Q: What does ML-DFT-r2SCAN give for SrLaMgSbO6 (P21, No. 4)?
A: The shear modulus is 81 GPa.

Q: What does ML-DFT-r2SCAN give for Sr7TiCu8O18 (R-3, No. 148)?
A: The shear modulus is 60 GPa.

Q: What does ML-DFT-r2SCAN give for ScY (Pnma, No. 62)?
A: The shear modulus is 28.7 GPa.

Task: estimate the ML-DFT-r2SCAN result for La2AuGa4Al3 (P-4m2).
Answer: shear modulus 40.8 GPa

Task: estimate the ML-DFT-r2SCAN result for La6Sc2Nb2Cu3Se7 (P-6m2, No. 187).
Answer: shear modulus 38.3 GPa

Q: What does ML-DFT-r2SCAN give for Sr2Y5Ag3B4Ir16 (R-3m, No. 166)?
A: The shear modulus is 78 GPa.

Q: What does ML-r2SCAN+rVV10 give for Te18H30Ag6N4O18V2 (P-1)?
A: The shear modulus is 9.2 GPa.

Q: What does ML-DFT-r2SCAN give for CaBiUO6 (P-31c, No. 163)?
A: The shear modulus is 42.0 GPa.

Q: What does ML-DFT-r2SCAN give for Nb4VSe4 (P2/m)?
A: The shear modulus is 52 GPa.

Q: What does ML-DFT-r2SCAN give for Ca2RhIr2 (Immm, No. 71)?
A: The shear modulus is 48.6 GPa.

Task: estimate the ML-DFT-r2SCAN result for Ca4Sc2VInO11 (P21/c, No. 14).
Answer: shear modulus 83 GPa

Task: estimate the ML-DFT-r2SCAN result for PdSnAs2O7 (C2).
Answer: shear modulus 43.2 GPa

Q: What does ML-DFT-r2SCAN give for Mg5ZnIn8Ga3Ag3 (P-1, No. 2)?
A: The shear modulus is 15.7 GPa.

Q: What does ML-r2SCAN+rVV10 give for La2AgSnSb (Imm2)?
A: The shear modulus is 31.6 GPa.

Task: estimate the ML-DFT-r2SCAN result for Sr4P2O (I4/mmm, No. 139).
Answer: shear modulus 35.3 GPa

Task: estimate the ML-DFT-r2SCAN result for Ca9Al9Si4Sn2Ru3 (P-62m, No. 189).
Answer: shear modulus 45.2 GPa

Task: estimate the ML-r2SCAN+U result for Li4MnV3(PO4)4 (Pm, No. 6).
Answer: shear modulus 52 GPa

Q: What does ML-DFT-r2SCAN give for MnCoPtGe (F-43m, No. 216)?
A: The shear modulus is 53 GPa.

Task: estimate the ML-DFT-PBEsol result for MnNi2AuN (R3m, No. 160).
Answer: shear modulus 75 GPa

Task: estimate the ML-r2SCAN+rVV10 result for ZrNb4MoWSe14 (R3m, No. 160).
Answer: shear modulus 29.1 GPa

Task: estimate the ML-DFT-r2SCAN result for Ti7Bi2Pt6 (Ibam, No. 72).
Answer: shear modulus 45.0 GPa

Task: estimate the ML-DFT-r2SCAN result for Ca2PdAs2 (C2/m, No. 12).
Answer: shear modulus 32.5 GPa

Q: What does ML-r2SCAN+rVV10 give for CoRhAs4 (P2/m, No. 10)?
A: The shear modulus is 93 GPa.

Q: What does ML-DFT-r2SCAN give for AlTiAg2 (I4/mmm)?
A: The shear modulus is 40.7 GPa.